Compound  Symmetry  System  Method  Remark  Result
monoclinic Si₃As  C2/m, No. 12  native As interstitial (Asᵢ), in the growth regime where the defect forms most readily  ML-r²SCAN+rVV10 with HSE06 band edges  further charges may be stable  formation energy with Fermi level in mid gap 2.54 eV
BiAuO2  P63/mmc  Ho on O's site, in the growth that favours it most  ML-r²SCAN with HSE06 band edges  further charges may be stable  formation energy with Fermi level in mid gap 5.90 eV
olivine Mg₂GeO₄  -  Ni at the Ge position (NiGe)  an ML model of the study of a defect (r²SCAN, against HSE06's band edges, with one trapped carrier's self-interaction removed)  further charges may be stable  defect's formation energy in mid-gap, under the growth that favours it 2.13 eV
monoclinic SrNb₂O₆  -  Mn at the Nb position (MnNb), in the growth regime where the defect forms most readily  ML-r²SCAN with HSE06 band edges  further charges may be stable  formation energy with Fermi level in mid gap 0.23 eV
ZnTiO3  R-3  S on O's site, in the growth that favours it most  ML-r²SCAN with HSE06 band edges  further charges may be stable  formation energy with Fermi level in mid gap 1.94 eV
Hg3SeS2  Cc  interstitial H  an ML model of the study of a defect (r²SCAN+rVV10, against HSE06's band edges)  further charges may be stable  defect's formation energy in mid-gap, under the growth that favours it 0.44 eV
monoclinic La₂Si₂O₇  P2₁/c, No. 14  interstitial Tl (Tlᵢ)  an ML model of the study of a defect (r²SCAN, against HSE06's band edges)  further charges may be stable  defect's formation energy in mid-gap, under the growth that favours it 2.80 eV
monoclinic Ca₄Nb₂O₉  P2₁/c, No. 14  Cd at the Ca position (CdCa), in the growth regime where the defect forms most readily  ML-r²SCAN with HSE06 band edges  further charges may be stable  formation energy with Fermi level in mid gap 0.15 eV
BeSn2O5  Cmcm  Al on Be's site, in the growth that favours it most  ML-r²SCAN with HSE06 band edges  further charges may be stable  formation energy with Fermi level in mid gap -0.75 eV
monoclinic CaSiN₂  P2₁/c, No. 14  native Ca interstitial (Caᵢ), in the growth regime where the defect forms most readily  ML-r²SCAN with HSE06 band edges  further charges may be stable  formation energy with Fermi level in mid gap 3.86 eV
Ge3SiS8  P3221  S vacancy, in the growth that favours it most  ML-r²SCAN with HSE06 band edges  further charges may be stable  formation energy with Fermi level in mid gap 0.89 eV
Ga3AlAs4  P-43m  As vacancy, in the growth that favours it most  ML-r²SCAN+rVV10 with HSE06 band edges  further charges may be stable  formation energy with Fermi level in mid gap 3.06 eV
monoclinic BeZnCdSe₃  Cc, No. 9  Be monovacancy (VBe), in the growth regime where the defect forms most readily  ML-r²SCAN+rVV10 with HSE06 band edges  further charges may be stable  formation energy with Fermi level in mid gap 0.87 eV
orthorhombic BiYO₃  Pna2₁, No. 33  O monovacancy (VO), in the growth regime where the defect forms most readily  ML-r²SCAN with HSE06 band edges  further charges may be stable  formation energy with Fermi level in mid gap 1.92 eV
Y3Sb2AsO12  I41/acd  W on Sb's site  an ML model of the study of a defect (r²SCAN, against HSE06's band edges)  further charges may be stable  defect's formation energy in mid-gap, under the growth that favours it 0.36 eV
monoclinic LaNbO₄  C2/c, No. 15  Mo at the O position (MoO), in the growth regime where the defect forms most readily  ML-r²SCAN with HSE06 band edges  further charges may be stable  formation energy with Fermi level in mid gap 2.29 eV
KScS2  R-3m  P on S's site  an ML model of the study of a defect (r²SCAN+rVV10, against HSE06's band edges)  further charges may be stable  defect's formation energy in mid-gap, under the growth that favours it 1.34 eV
monoclinic ZrF₄  P2₁/c, No. 14  O at the F position (OF), in the growth regime where the defect forms most readily  ML-r²SCAN with HSE06 band edges  further charges may be stable  formation energy with Fermi level in mid gap 1.37 eV
La2MgZnTe5  Cmc21  Hf on La's site, in the growth that favours it most  ML-r²SCAN+rVV10 with HSE06 band edges  further charges may be stable  formation energy with Fermi level in mid gap 1.26 eV
monoclinic Li₂CdSnSe₃S  Cm, No. 8  F at the Se position (FSe), in the growth regime where the defect forms most readily  ML-r²SCAN+rVV10 with HSE06 band edges  further charges may be stable  formation energy with Fermi level in mid gap 1.56 eV
Nb2S5  Cc  S vacancy, in the growth that favours it most  ML-r²SCAN with HSE06 band edges  further charges may be stable  formation energy with Fermi level in mid gap 0.79 eV
ScAlSiO5  Pna21  La on Al's site, in the growth that favours it most  ML-r²SCAN with HSE06 band edges  further charges may be stable  formation energy with Fermi level in mid gap 2.75 eV
monoclinic AsHfSbO₆  Pm, No. 6  antisite Hf on the As sublattice (HfAs), in the growth regime where the defect forms most readily  ML-r²SCAN with HSE06 band edges  further charges may be stable  formation energy with Fermi level in mid gap 1.37 eV
orthorhombic Rb₃AuGe₄  Pmmn, No. 59  Ca at the Rb position (CaRb)  an ML model of the study of a defect (r²SCAN, against HSE06's band edges)  further charges may be stable  defect's formation energy in mid-gap, under the growth that favours it 0.67 eV